Estimates for ideal, clean interfaces

Calculations on Cmce Ba2PdF6(100) on Fm-3m MgO(100) with ML-r²SCAN+rVV10 yield a work of separation W_sep of 0.81 J/m².

With ML-r²SCAN+rVV10, we obtain for a W(111) (Pm-3n)/trigonal PtS2(0001) stack (remark: this method failed a lab check: work of separation) a work of separation W_sep of 2.83 J/m².

Calculations on a tetragonal HfO2(001)/SiO2(110) (I-42d) stack with ML-r²SCAN+rVV10 yield a work of separation W_sep of 2.72 J/m².

With ML-r²SCAN+rVV10, we obtain for an orthorhombic ScGe(010)/cubic HfMo2(110) stack a work of separation W_sep of 3.01 J/m².

Calculations on I4/mcm TiSb2(110) on R-3c AlF3(0001) with ML-r²SCAN+rVV10 (remark: this method failed a lab check: work of separation) yield a work of separation W_sep of 0.57 J/m².

Calculations on I4/mmm VNi3(101) on Pm-3m SrTiO3(100) with ML-r²SCAN+rVV10 (remark: this method failed a lab check: work of separation) yield a work of separation W_sep of 3.11 J/m².

Calculations on a tetragonal Ag2ZnSnS4(001)/cubic K3AuO(100) stack with ML-r²SCAN+rVV10 yield a work of separation W_sep of 0.88 J/m².

With ML-r²SCAN+rVV10, we obtain for a tetragonal TiAl3(001)/cubic Cu3Au(110) stack a work of separation W_sep of 3.52 J/m².

Calculations on a cubic Rh(110)/trigonal BeF2(10-11) stack with ML-r²SCAN+rVV10 (remark: this method failed a lab check: work of separation) yield a work of separation W_sep of 0.71 J/m².

Calculations on a monoclinic CoGe(001)/hexagonal CdS(10-10) stack with ML-r²SCAN+rVV10 (remark: this method failed a lab check: work of separation) yield a work of separation W_sep of 1.51 J/m².

Calculations on a cubic YbIn(111)/hexagonal Ti(0001) stack with ML-r²SCAN+rVV10 yield a work of separation W_sep of 2.79 J/m².

With ML-r²SCAN+rVV10, we obtain for a rhombohedral Zr3O(0001)/tetragonal CdAs2(110) stack (remark: this method failed a lab check: work of separation) a work of separation W_sep of 2.84 J/m².

With ML-r²SCAN+rVV10, we obtain for a hexagonal Zr2InN(0001)/tetragonal Nb3B2(111) stack a work of separation W_sep of 4.39 J/m².

With ML-r²SCAN+rVV10, we obtain for a cubic ErMg(100)/orthorhombic SrNbO3(101) stack a work of separation W_sep of 3.06 J/m².

Calculations on Pnma TcP3(100) on R-3 MgPdF6(01-12) with ML-r²SCAN+rVV10 yield a work of separation W_sep of 1.22 J/m².

Calculations on a trigonal Ta2C(0001)/monoclinic Ag2ZnSiS4(010) stack with ML-r²SCAN+rVV10 (remark: this method failed a lab check: work of separation) yield a work of separation W_sep of 2.27 J/m².

With ML-r²SCAN+rVV10, we obtain for the YPO4(100) (zircon type)/Ag(111) interface (remark: this method failed a lab check: a work of adhesion's change between two substrates) a work of separation W_sep of 0.66 J/m².

With ML-r²SCAN+rVV10, we obtain for P213 CoSi(110) on P21/m TiS3(001) (remark: this method failed a lab check: work of separation) a work of separation W_sep of 1.02 J/m².

With ML-r²SCAN+rVV10, we obtain for a cubic LaMg2(111)/cubic NiMnSb(111) stack a work of separation W_sep of 2.27 J/m².

With ML-r²SCAN+rVV10, we obtain for a tetragonal V8N(100)/orthorhombic PtSi(100) stack a work of separation W_sep of 4.51 J/m².

With ML-r²SCAN+rVV10, we obtain for a hexagonal Nb2AlC(0001)/cubic YPt3(111) stack a work of separation W_sep of 4.47 J/m².

With ML-r²SCAN+rVV10, we obtain for Fm-3m Al(110) on P21/m Bi2In4S9(100) (remark: this method failed a lab check: work of separation) a work of separation W_sep of 0.68 J/m².

Calculations on a cubic TbTe(100)/hexagonal LiPd(10-10) stack with ML-r²SCAN+rVV10 yield a work of separation W_sep of 1.9 J/m².

With ML-r²SCAN+rVV10, we obtain for a TiSi2(010) (Fddd)/hexagonal NbB2(0001) stack a work of separation W_sep of 4.19 J/m².

With ML-r²SCAN+rVV10, we obtain for a cubic SrF2(110)/tetragonal K2MgH4(001) stack a work of separation W_sep of 0.57 J/m².

With ML-r²SCAN+rVV10, we obtain for a hexagonal ZrTe(10-10)/tetragonal MnIr(112) stack a work of separation W_sep of 1.89 J/m².

Calculations on a cubic Mo3Ga(100)/TaN(11-20) (P-6m2) stack with ML-r²SCAN+rVV10 yield a work of separation W_sep of 4.96 J/m².

With ML-r²SCAN+rVV10, we obtain for a cubic Au(100)/cubic LaB6(111) stack a work of separation W_sep of 1.9 J/m².

Calculations on the LaScO3(010) (orthorhombic perovskite type)/Au(001) interface with ML-r²SCAN+rVV10 (remark: this method failed a lab check: a work of adhesion's change between two substrates) yield a work of separation W_sep of 1.23 J/m².

Calculations on an orthorhombic YScO3(110)/rhombohedral IrF3(01-12) stack with ML-r²SCAN+rVV10 yield a work of separation W_sep of 2.19 J/m².

With ML-r²SCAN+rVV10, we obtain for the In2O3(0001) (corundum structure)/Au(111) interface (remark: this method failed a lab check: a work of adhesion's change between two substrates) a work of separation W_sep of 1.16 J/m².

Calculations on a tetragonal TiSb2(112)/hexagonal Ti3SiC2(0001) stack with ML-r²SCAN+rVV10 yield a work of separation W_sep of 3.58 J/m².